Neural-network predictions for possibly hypothetical materials (not simulated directly)

ML-r2SCAN gives a neutral In vacancy in Bi3In4S10 in P-1 (In-rich) a formation energy of 1.6 eV.

ML-r2SCAN+rVV10 gives Ac3YSe6 in Immm, #71 a bulk modulus B0 of 53 GPa.

ML-r2SCAN gives V5CAs3 in P63/mcm, #193 an E_f of -0.5 eV atom⁻¹.

ML-r2SCAN predicts that ZrTa3B4 in Pmm2, #25 has a shear modulus of 211 GPa.

ML-r2SCAN+rVV10 gives amorphous Se0.94As0.06 (remark: a learned potential made the glass) a ρ of 4.2 g cm⁻³.

ML-r2SCAN predicts that a (20-1)-oriented surface of Ba2AgAl3 in Cm, #8 has a surface energy per unit area of 0.5 J/m^2.

ML-r2SCAN+rVV10 gives the In2O3(11−20) (corundum type)/Co(0001) interface (remark: this method failed a lab check) an interfacial cleavage energy of 2.0 J/m^2.

ML-r2SCAN and HSE06 gives SrYSi4N7 in P63mc, #186 a static dielectric constant ε0 of 13.

ML-r2SCAN+rVV10 gives Na2BeSe2 in P-4m2, #115 an electron band mass of 0.27 m_0.

ML-r2SCAN+rVV10 predicts that Rb2PtBr6 in Fm-3m has an electron band mass of 0.5 m_0.

ML-r2SCAN gives Ca9Zr4Zn23Pd6 in P-1, #2 a ħω_p of 2.4 eV.

ML-r2SCAN predicts that Ca3Ag2Sn4 in C2/m has a ħω_p of 3.2 eV.

ML-r2SCAN gives a (10-10)-oriented surface of Y3GdO6 in R-3, #148 a surface energy per unit area of 1.3 J/m^2.

ML-r2SCAN+rVV10 with HSE06 band edges predicts that Al(110)/CuBS2(101) (remark: this method failed a lab check) has an n-type barrier height of 1.5 eV.

ML-r2SCAN gives ZnBe2Te3 in Cmc21, #36 a r2SCAN electronic dielectric constant of 7.2.

ML-r2SCAN+rVV10 predicts that UHf2S6 in P-31m, #162 has an electron band mass of 6 m_0.

ML-r2SCAN+rVV10 with HSE06 band edges predicts that TbMg(110)/CuGaS2(110) (remark: this method failed a lab check; 4f levels left out) has an n-type barrier height of 0.6 eV.

ML-r2SCAN+rVV10 with HSE06 band edges gives MnAs(10-10)/BaO(100) (remark: this method failed a lab check) an n-type barrier height of 2.2 eV.

ML-r2SCAN predicts that largely disordered Sb3La deposited on a-HfO2, interfacial oxygen 7 nm⁻² (remark: a learned potential made the glass; this method failed a lab check) has an effective work function of 4.5 eV.

ML-r2SCAN+rVV10 predicts that ML BiOBr/TaS2 has a work per unit area to rigidly separate the interface of 0.2 J/m^2.

ML-r2SCAN+rVV10 predicts that Immm RbO(001) on P-62m CaP(10-10) (remark: this method failed a lab check) has a work of separation (WoS) of 0.3 J/m^2.

an ML model of a learned potential gives amorphous aluminum silicon strontium oxynitride (Si/(Al+Si+Sr) = 0.26, Sr/(Al+Si+Sr) = 0.1, N/(N+O) = 0.15) a ρ of 3.0 g cm⁻³.

ML-HSE06 gives a (010)-oriented surface of Zn2AlO2N in Cmc21, #36 (from the bulk band edges) an ionization energy of 7.0 eV.

ML-HSE06 gives a Pr-on-Ca substitution (Pr(Ca)) in Ca2ZrTiSi2O10 in P-1, #2 (remark: further charges may be stable; 4f levels left out) a charge-state transition level (0/+) referenced to the VBM of 4.0 eV.